formula  symmetry  system  method  remark  result
InAl2As3  Cc  Mg on In's site  ML-DD-RSH-CAM  further charges may be stable  (0/-) level relative to the valence band maximum 0.03 eV
GaPSb (68.75% Sb)/HgSe (substrate: InP(001))  -  -  ML-HSE06 with spin–orbit coupling  this method failed a lab check  hole barrier from GaP$_{0.3125}$Sb$_{0.6875}$ into HgSe 0.47 eV
La$_2$SeS$_2$  No. 4  interstitial S, in the growth environment that most promotes this defect  ML-r2SCAN+rVV10 with HSE06 band edges  further charges may be stable  midgap formation energy 1.16 eV
(01$\bar{1}$1)-oriented Zr$_2$ScTiO surface  No. 164  -  ML-r²SCAN  -  γ$_{surf}$ 1.60 J/m²
(1 0 0)-oriented Gd$_2$Co$_2$O$_5$ surface  No. 61  -  ML-r²SCAN  -  valence band maximum below the vacuum level 4.25 eV
ScNiAl$_3$  No. 11  -  ML-PBEsol  -  bulk modulus B$_0$ 105 GPa
amorphous SiO$_2$/HfO$_2$ with a mixed-oxide dipole layer (75% Lu, 25% Sn)  -  -  ML-r²SCAN  a learned potential made the glass; this method failed a lab check; the HfO2 is largely crystalline  ΔV$_{th}$ -0.201 V
AgMg$_2$GaS$_4$  No. 121  Al dopant on a S site, in the growth environment that most promotes this defect  ML-r2SCAN with HSE06 band edges  further charges may be stable  midgap formation energy 5.28 eV
(1 0 1)-oriented CuMnSe$_2$ surface  No. 122  -  ML-r²SCAN  -  work function φ 5.77 eV
La$_2$InGaSe$_5$  No. 1  Se vacancy defect  ML-DD-RSH-CAM  further charges may be stable  (0/-) level relative to the valence band maximum 1.13 eV
Rb$_4$Te$_2$Se$_3$S  No. 6  -  ML-r²SCAN  -  r2SCAN high-frequency relative permittivity 5.59
CaSr$_5$Te$_6$  No. 12  at T = 300 K  ML-r2SCAN+rVV10  -  lattice thermal conductivity κ$_l$ in the absence of isotopic disorder 7.3 W/m-K
Pd (111) on top of Ti-terminated 211 MAX-structured Ti$_2$GaC (0001)  -  -  ML-r2SCAN+rVV10  this method failed a lab check  interfacial work of separation 5.65 J/m²
Rb  I4/mmm  (110) surface  ML-r²SCAN  -  γ$_{surf}$ 0.07 J/m²
(0 1 0)-oriented Ba$_5$Ca$_2$Ni$_3$F$_{30}$ surface  No. 36  from the bulk band edges  ML-r2SCAN+U  -  valence band maximum below the vacuum level 8.56 eV
Ag$_2$MgPdF$_6$  No. 12  -  ML-r²SCAN  -  electronic dielectric constant 3.19
C$_{18}$H$_{15}$NO$_3$  No. 2  Vac$_\text{H}$ migration, ion charge: 2, path: the easiest  ML-HSE06 on a learned potential's paths  -  migration barrier E$_m$ 0.77 eV
C$_4$H$_{10}$BaN$_8$O$_6$  No. 2  -  ML-r2SCAN and r2SCAN+rVV10  -  electronic dielectric constant 2.94
Ti$_4$Mo$_2$Zn$_3$C$_3$  No. 15  -  ML-r²SCAN  -  ω$_p$ 2.28 eV
Sr$_2$BiInO$_5$  No. 36  -  ML-r2SCAN and r2SCAN+rVV10  -  electronic dielectric constant 4.60
EuAuSn$_2$  No. 63  -  ML-r²SCAN  -  estimated band gap E$_g$ 0.00 eV
amorphous ZrAlON (32.9 at.% Zr, 6.3 at.% Al, 32.3 at.% O and 28.6 at.% N)  -  -  ML-r2SCAN+rVV10  a learned potential made the glass  density ρ 5.29 g cm⁻³
amorphous Si$_{0.605}$C$_{0.395}$:H (19 at.% H, 2.418 g/cm3)  -  -  ML-r2SCAN+rVV10  a learned potential made the glass  ΔE$_f$ 0.14 eV atom⁻¹
Au (100) contact to 1L-MoTe$_2$  -  -  ML-r2SCAN+rVV10  -  unrelaxed interfacial cleavage energy 0.86 J/m²